Rough figures, taken from calculations and perturbed at random

Within approximate HSE06, a pair made of Si on the Hf site and Cu in an interstitial position in monoclinic HfO₂ (P2₁/c, monoclinic) is found to have a trap depth Ec − Et (0/−) of 1.41 eV.

Within approximate r2SCAN, migration of the Ni interstitial in AlN (P6₃mc, hexagonal) (wurtzite, net charge 0) is found to have a ΔEm for migration in the (0 0 1) plane of 1.12 eV.

A pair made of substitutional Au and Li in an interstitial position in diamond cubic Si was studied in approximate HSE06, where its trap level Et − Ev (0/−) equals 0.63 eV.

Within approximate HSE06, a carbon divacancy in 4H-CSi is found to have an association energy ((Va_C-Va_C) (q = +1) from Va_C (q = 0) + Va_C (q = +1), positive = bound) of 1.18 eV.

A pair made of Mn on the Ga site and S on the N site in wurtzite GaN (P6₃mc, hexagonal) was studied in approximate HSE06, where its association energy (p-type limit, EF = Ev, positive = bound) equals -0.55 eV.

Within approximate HSE06, P on Si's site next to interstitial O in beta-Si3N4 (P63/m) is found to have an association energy (p-type limit, EF = Ev, positive = bound) of -0.25 eV.

Within approximate HSE06, a pair made of Al on the Sn site and Al on the Sn site in rutile O₂Sn (P4₂/mnm, tetragonal) is found to have an association energy (neutral defects, positive = bound) of 0.37 eV.

Within approximate HSE06, C on O's site next to Ca on Al's site in alpha-Al2O3 (R-3c) (remark: C_O–Ca_Al(+5) may not be converged; C_O(+6) may not be converged) is found to have an association energy ((C_O-Ca_Al) (q = +5) from C_O (q = +6) + Ca_Al (q = -1), positive = bound) of 5.33 eV.

Within approximate HSE06, a pair made of Ta on the Hf site and a native O interstitial in ordered Hf₀.₅Zr₀.₅O₂ (Pc, monoclinic) (an ordered alloy) (remark: the host may rearrange around Ta_Hf–O_i(-4); some electrons of Ta_Hf–O_i(-4) may be the host's own; the host may rearrange around Ta_Hf–O_i(-7); Ta_Hf–O_i(-7) may not be converged; some electrons of Ta_Hf–O_i(-7) may be the host's own) is found to have a trap level Et − Ev (4−/7−) of 5.29 eV.